| compound | symmetry | functional | direct optical absorption onset E_onset at 1 μm⁻¹ [eV] |
|---|---|---|---|
| Cu2MgP4 | Fddd | ML-r2SCAN shifted to the HSE06 gap | 1.24 |
| Bi6Ca7O19W | Cm | ML-r2SCAN shifted to the HSE06 gap | 3.73 |
| elpasolite Cl6Cs2NaU | - | ML-r2SCAN+U shifted to the HSE06 gap | 3.11 |
| YCuOS | P21 | ML-r2SCAN shifted to the HSE06 gap | 2.98 |
| AuNaO5Se | C2/c | ML-r2SCAN shifted to the HSE06 gap | 3.43 |
| AgOScSe | P2_1 | ML-r2SCAN shifted to the HSE06 gap | 2.54 |
| Bi3Cl5O10W4 | C2/m | ML-r2SCAN+rVV10 shifted to the HSE06 gap | 1.33 |
| HoMoIn2O6 | R3 | ML-r2SCAN shifted to the HSE06 gap | 2.62 |
| CsCaH3 | Pm-3m | ML-r2SCAN shifted to the HSE06 gap | 4.30 |
| MnP3Se6Tl | P31c | ML-r2SCAN shifted to the HSE06 gap | 2.52 |
| Cs2S2O3 | P21/c | ML-r2SCAN shifted to the HSE06 gap | 5.17 |
| AuCs6F2H3 | C2/m | ML-r2SCAN+rVV10 shifted to the HSE06 gap | 3.12 |
| Ba2Ca2H8Ni | P2_13 | ML-r2SCAN shifted to the HSE06 gap | 2.54 |
| F6PtSi | C2/m | ML-r2SCAN+rVV10 shifted to the HSE06 gap | 4.39 |
| Hg3In4Mg2Sb6Se20 | Pm | ML-r2SCAN+rVV10 shifted to the HSE06 gap | 1.70 |
| NdNiO7Sc3 | Cmme | ML-r2SCAN+U shifted to the HSE06 gap | 4.65 |